# Machine-learning estimates (not first-principles results)

In0.75Al0.25As0.75P0.25/CdSe on In0.8125Al0.1875P(001)
functional: ML-HSE06 with spin–orbit coupling
remark: this method failed a lab check
E<sub>c</sub>(second layer) - E<sub>c</sub>(first layer): -0.4 eV

interface of In<sub>0.25</sub>Ga<sub>0.75</sub>As<sub>0.3125</sub>Sb<sub>0.6875</sub> with In<sub>0.25</sub>Al<sub>0.75</sub>As<sub>0.625</sub>Sb<sub>0.375</sub>, (001) orientation, at the in-plane lattice constant of In<sub>0.375</sub>Al<sub>0.625</sub>As
functional: ML-HSE06 with spin–orbit coupling
remark: this method failed a lab check
E<sub>c</sub>(second layer) - E<sub>c</sub>(first layer): 0.4 eV

interface of ZnS<sub>1−x</sub>Se<sub>x</sub> (x = 0.875) with AlAs<sub>1−x</sub>P<sub>x</sub> (x = 0.5), (001) orientation, at the in-plane lattice constant of GaAs
functional: ML-HSE06 with spin–orbit coupling
remark: this method failed a lab check
E<sub>c</sub>(second layer) - E<sub>c</sub>(first layer): -0.1 eV

interface of Si<sub>1−x</sub>Ge<sub>x</sub> (x = 0.375) with In<sub>x</sub>Al<sub>1−x</sub>As (x = 0.25), (110) orientation, at the in-plane lattice constant of Ge
functional: ML-HSE06 with spin–orbit coupling
remark: this method failed a lab check
E<sub>c</sub>(second layer) - E<sub>c</sub>(first layer): 0.2 eV

Al0.5Ga0.5As/GaP on GaP(110)
functional: ML-HSE06 with spin–orbit coupling
remark: this method failed a lab check
E<sub>c</sub>(second layer) - E<sub>c</sub>(first layer): 0.4 eV

ZnS0.3125Te0.6875/Si0.25Ge0.75 on Ge(110)
functional: ML-HSE06 with spin–orbit coupling
remark: this method failed a lab check
E<sub>c</sub>(second layer) - E<sub>c</sub>(first layer): -0.4 eV

interface of In<sub>x</sub>Al<sub>1−x</sub>As (x = 0.4375) with In<sub>x</sub>Ga<sub>1−x</sub>As (x = 0.3125), (001) orientation, at the in-plane lattice constant of GaAs
functional: ML-HSE06 with spin–orbit coupling
remark: this method failed a lab check
E<sub>c</sub>(second layer) - E<sub>c</sub>(first layer): -0.5 eV

interface of In<sub>x</sub>Al<sub>1−x</sub>As (x = 0.4375) with In<sub>0.5625</sub>Al<sub>0.3125</sub>Ga<sub>0.125</sub>As, (001) orientation, at the in-plane lattice constant of InP
functional: ML-HSE06 with spin–orbit coupling
remark: this method failed a lab check
E<sub>c</sub>(second layer) - E<sub>c</sub>(first layer): -0.3 eV

interface of Zn<sub>x</sub>Cd<sub>1−x</sub>Se (x = 0.5) with In<sub>0.625</sub>Ga<sub>0.375</sub>As<sub>0.4375</sub>P<sub>0.5625</sub>, (001) orientation, at the in-plane lattice constant of InP
functional: ML-HSE06 with spin–orbit coupling
remark: this method failed a lab check
E<sub>c</sub>(second layer) - E<sub>c</sub>(first layer): -0.1 eV

interface of In<sub>x</sub>Al<sub>1−x</sub>As (x = 0.75) with In<sub>0.8125</sub>Ga<sub>0.1875</sub>As<sub>0.75</sub>Sb<sub>0.25</sub>, (110) orientation, at the in-plane lattice constant of InAs
functional: ML-HSE06 with spin–orbit coupling
remark: this method failed a lab check
E<sub>c</sub>(second layer) - E<sub>c</sub>(first layer): -0.1 eV

interface of InAs<sub>1−x</sub>P<sub>x</sub> (x = 0.5) with In<sub>x</sub>Ga<sub>1−x</sub>P (x = 0.125), (110) orientation, at the in-plane lattice constant of In<sub>0.375</sub>Ga<sub>0.625</sub>As
functional: ML-HSE06 with spin–orbit coupling
remark: this method failed a lab check
E<sub>c</sub>(second layer) - E<sub>c</sub>(first layer): 0.2 eV

interface of Al<sub>x</sub>Ga<sub>1−x</sub>As (x = 0.125) with In<sub>0.1875</sub>Al<sub>0.0625</sub>Ga<sub>0.75</sub>As<sub>0.5</sub>P<sub>0.5</sub>, (001) orientation, at the in-plane lattice constant of GaAs
functional: ML-HSE06 with spin–orbit coupling
remark: this method failed a lab check
E<sub>c</sub>(second layer) - E<sub>c</sub>(first layer): 0.1 eV

interface of GaAs with Al<sub>0.6875</sub>Ga<sub>0.3125</sub>As<sub>0.125</sub>P<sub>0.875</sub>, (001) orientation, at the in-plane lattice constant of GaP<sub>0.375</sub>Sb<sub>0.625</sub>
functional: ML-HSE06 with spin–orbit coupling
remark: this method failed a lab check
E<sub>c</sub>(second layer) - E<sub>c</sub>(first layer): 0.1 eV

interface of GaSb with AlAs<sub>1−x</sub>Sb<sub>x</sub> (x = 0.625), (001) orientation, at the in-plane lattice constant of GaSb
functional: ML-HSE06 with spin–orbit coupling
remark: this method failed a lab check
E<sub>c</sub>(second layer) - E<sub>c</sub>(first layer): 0.2 eV

In0.0625Ga0.9375As/In0.25Al0.5Ga0.25Sb on GaP(001)
functional: ML-HSE06 with spin–orbit coupling
remark: this method failed a lab check
E<sub>c</sub>(second layer) - E<sub>c</sub>(first layer): -0.3 eV

interface of InAs with GaP<sub>1−x</sub>Sb<sub>x</sub> (x = 0.9375), (001) orientation, at the in-plane lattice constant of Al<sub>0.375</sub>Ga<sub>0.625</sub>Sb
functional: ML-HSE06 with spin–orbit coupling
remark: this method failed a lab check
E<sub>c</sub>(second layer) - E<sub>c</sub>(first layer): 0.8 eV

InP/In0.75Al0.25As0.5625Sb0.4375 on GaSb(001)
functional: ML-HSE06 with spin–orbit coupling
remark: this method failed a lab check
E<sub>c</sub>(second layer) - E<sub>c</sub>(first layer): 0.1 eV

interface of In<sub>0.1875</sub>Al<sub>0.1875</sub>Ga<sub>0.625</sub>N with AlN, (0001) orientation, at the in-plane lattice constant of Al<sub>0.875</sub>Ga<sub>0.125</sub>N
functional: ML-HSE06 with spin–orbit coupling
remark: this method failed a lab check
E<sub>c</sub>(second layer) - E<sub>c</sub>(first layer): 1.7 eV

interface of Zn<sub>x</sub>Mg<sub>1−x</sub>Se (x = 0.75) with Si<sub>0.84375</sub>Ge<sub>0.125</sub>Sn<sub>0.03125</sub>, (001) orientation, at the in-plane lattice constant of GaAs
functional: ML-HSE06 with spin–orbit coupling
remark: this method failed a lab check
E<sub>c</sub>(second layer) - E<sub>c</sub>(first layer): -0.5 eV

interface of In<sub>x</sub>Al<sub>1−x</sub>P (x = 0.0625) with GaAs, (110) orientation, at the in-plane lattice constant of AlAs<sub>0.4375</sub>P<sub>0.5625</sub>
functional: ML-HSE06 with spin–orbit coupling
remark: this method failed a lab check
E<sub>c</sub>(second layer) - E<sub>c</sub>(first layer): 0.3 eV

interface of Zn<sub>0.625</sub>Mg<sub>0.375</sub>S<sub>0.5625</sub>Se<sub>0.4375</sub> with Al<sub>x</sub>Ga<sub>1−x</sub>P (x = 0.25), (001) orientation, at the in-plane lattice constant of GaAs
functional: ML-HSE06 with spin–orbit coupling
remark: this method failed a lab check
E<sub>c</sub>(second layer) - E<sub>c</sub>(first layer): -0.2 eV

interface of Si with Si<sub>1−x</sub>Ge<sub>x</sub> (x = 0.1875), (001) orientation, at the in-plane lattice constant of Si<sub>0.25</sub>Ge<sub>0.75</sub>
functional: ML-HSE06 with spin–orbit coupling
remark: this method failed a lab check
E<sub>c</sub>(second layer) - E<sub>c</sub>(first layer): 0.1 eV

interface of Si<sub>1−x</sub>Ge<sub>x</sub> (x = 0.40625) with Si<sub>1−x</sub>Ge<sub>x</sub> (x = 0.5), (001) orientation, at the in-plane lattice constant of Si<sub>0.6875</sub>Ge<sub>0.3125</sub>
functional: ML-HSE06 with spin–orbit coupling
remark: this method failed a lab check
E<sub>c</sub>(second layer) - E<sub>c</sub>(first layer): 0.1 eV

interface of In<sub>0.125</sub>Al<sub>0.1875</sub>Ga<sub>0.6875</sub>As with In<sub>0.4375</sub>Al<sub>0.5625</sub>As<sub>0.4375</sub>P<sub>0.5625</sub>, (001) orientation, at the in-plane lattice constant of GaAs
functional: ML-HSE06 with spin–orbit coupling
remark: this method failed a lab check
E<sub>c</sub>(second layer) - E<sub>c</sub>(first layer): 0.2 eV